A fitted model's guesses for real and hypothetical materials (not calculations)

With ML-r2SCAN+rVV10 with HSE06 band edges, we obtain for Fm-3m titanium nitride (100) on a R-3 zinc metatitanate (0001) substrate (remark: this method failed a lab check) an electron injection barrier of 0.63 eV.
With ML-r2SCAN+rVV10 with HSE06 band edges, we obtain for Fd-3m NdPt2(111) on a Cmce Ba2PdF6(111) substrate (remark: this method failed a lab check; 4f levels left out) an electron injection barrier of 0.97 eV.
With ML-r2SCAN+rVV10 with HSE06 band edges, we obtain for Pm-3m TbZn(111) on a Fddd RuGa2(111) substrate, fit 2 (remark: this method failed a lab check; 4f levels left out) an electron injection barrier of 0.82 eV.
Calculations on Fm-3m tantalum carbide (100) on a Fm-3m sodium fluoride (100) substrate, fit 2 with ML-r2SCAN+rVV10 with HSE06 band edges (remark: this method failed a lab check) yield an electron injection barrier of 2.63 eV.
With ML-r2SCAN+rVV10 with HSE06 band edges, we obtain for Fm-3m neodymium monoselenide (100) on a Pmc2_1 AlGaN2(100) [wurtzite (11-20)] substrate (remark: this method failed a lab check; 4f levels left out) an electron injection barrier of 1.54 eV.
With ML-r2SCAN+rVV10 with HSE06 band edges, we obtain for R-3m PdCoO2(01-12) on Pnnm RuSb2(110), fit 2 (remark: this method failed a lab check) an electron injection barrier of -0.09 eV.
With ML-r2SCAN+rVV10 with HSE06 band edges, we obtain for Fm-3m platinum(111) on a Pnma dicalcium stannide (001) substrate (remark: this method failed a lab check) an electron injection barrier of 0.53 eV.
Calculations on Pm-3m FeNi3(110) on Pmc21 AlGaN2(010) [wurtzite (10-10)] with ML-r2SCAN+rVV10 with HSE06 band edges (remark: this method failed a lab check) yield an electron injection barrier of 2.18 eV.
Calculations on Pnma platinum monogermanide (101) on a Fm-3m lithium sulfide (111) substrate with ML-r2SCAN+rVV10 with HSE06 band edges (remark: this method failed a lab check) yield an electron injection barrier of 2.25 eV.
Calculations on Cmcm chromium monoboride (010) on a P3_121 germanium dioxide (10-11) substrate with ML-r2SCAN+rVV10 with HSE06 band edges (remark: this method failed a lab check) yield an electron injection barrier of 0.75 eV.
Calculations on Pm-3m FeNi3(100) on Pm-3m SrTiO3(100) with ML-r2SCAN+rVV10 with HSE06 band edges (remark: this method failed a lab check) yield an electron injection barrier of 0.37 eV.
With ML-r2SCAN+rVV10 with HSE06 band edges, we obtain for P4/mmm CoPt(001) on an Imma barium metaplumbate (110) substrate (remark: this method failed a lab check) an electron injection barrier of -0.80 eV.